Estimates, from a fitted model

Columns: ML-estimated volume per atom [Å³ per atom]; ML-estimated Debye temperature [kelvin]
RbSbSe3: 32, 140
Br16MgSb14 (P-1, triclinic): 33, 140
Ba3LiNbO6: 15.7, 330
Ba17Lu16Pt4S57Zn8: 24, 250
CoLi5O4: 9.1, 620
HoLi6O9Sb3 (P21/c, monoclinic): 13.2, 350
MoN2Na8O4 (Pnma, orthorhombic): 15.2, 380
K2Ga3Se6: 28, 180
ZnTeO0.75Se2.25: 25, 190
Cs0.31Na0.69NiTe2: 28, 160
Cd0.6Ca0.4Co2P2O8: 11.5, 510
F3H2IO3Zr: 13.0, 260
NbPt7: 15.2, 270
Mg0.08ZnCd0.92Pt5: 15.4, 250
InNa2P2 (P21/c, monoclinic): 23, 280
CSeTi3: 14.1, 450
AlAuNd: 22, 230
MnCrGaO4: 10.8, 550
Rb6H5OCl2SF3: 21, 190
Au3Cu4Pr4Si2Sn2: 20, 240
Cl7HgMn3: 24, 180
C8Eu3Ge3N24Zn11: 13.6, 380
Be2Cu4SiSe2O10: 11.9, 380
Cr0.6Mn0.6Fe0.6Co0.6Ni0.36Cu0.24O4: 10.2, 500
AgO2W: 12.8, 270
Cs4Ge3Hf2O12: 17.6, 310
MgV2Fe2H2O10: 11.0, 510
Cu3H14N2O16S3: 9.1, 370
Cu2Fe2O5: 10.7, 440
olivine-type sodium tetrachlorozincate: 24, 240
HfNa6O6Rb2: 15.9, 370
AsH6MnO5S: 10.4, 350